Task: estimate the ML-HSE06 result for CsK3S10 (space group P2_1/c, #14).
Answer: predicted band gap 2.76 eV

Task: estimate the ML-HSE06 result for La7YIn4Ag2PdSe19 (space group P-1).
Answer: predicted band gap 1.54 eV

Task: estimate the ML-HSE06 result for Cs2AgBi (space group P4_2/m, #84).
Answer: predicted band gap 1.32 eV

Task: estimate the ML-HSE06 result for Ti9In3B8Os2Pd6 (space group Pmm2, #25).
Answer: predicted band gap 0.00 eV

Q: What does ML-HSE06 give for PrBiHf2O7 (space group P2_1, #4) (remark: 4f levels left out)?
A: The predicted band gap is 4.80 eV.

Task: estimate the ML-HSE06 result for Ti7NbNO3 (space group I4mm).
Answer: predicted band gap 0.00 eV

Task: estimate the ML-HSE06 result for Ca3Mg9P8 (space group P-3m1, #164).
Answer: predicted band gap 1.91 eV

Task: estimate the ML-HSE06 result for Zn7TlGaGe7As16 (space group P1, #1).
Answer: predicted band gap 0.89 eV

Task: estimate the ML-HSE06 result for CsSrTe2 (space group Pnna, #52).
Answer: predicted band gap 1.59 eV

Task: estimate the ML-HSEsol result for Ca5Pb2HgCl16 (space group Cm, #8).
Answer: predicted band gap 3.86 eV

Q: What does ML-HSE06 give for Cs3K6Li3Ir3AuI20 (space group C2, #5)?
A: The predicted band gap is 2.26 eV.

Task: estimate the ML-PBE0 result for KLiCuPO4 (space group P32).
Answer: predicted band gap 5.19 eV

Q: What does ML-HSE06 give for ScAlGa3TeSe8 (space group P1, #1)?
A: The predicted band gap is 1.02 eV.

Q: What does ML-DD-r2SCANH with spin-orbit coupling give for Cd2BiGaGe2N6 (space group Pna2_1, #33)?
A: The predicted band gap is 2.29 eV.

Q: What does ML-HSE06 give for Rb3Ag4Cl9 (space group R-3m)?
A: The predicted band gap is 0.00 eV.

Task: estimate the ML-HSE06 result for Ca4Co4CuNi7 (space group P4/mmm, #123).
Answer: predicted band gap 0.00 eV